| formula | symmetry | method | estimated direct band gap [eV] |
|---|---|---|---|
| Li3Cu2W4O16 | P1 | ML-r²SCAN+U | 1.0 |